# Predictions of a model fitted to DFT (not calculations)

formula & space group & method & result \\
\hline
LaIrGa4 & Cmcm, No. 63 & ML-DFT (r2SCAN) & ε″ (interband, 5 eV) 8.6 \\
KLiLa2Te4 & Cmcm, No. 63 & ML-r²SCAN+rVV10 & density 4.87 g/cm3 \\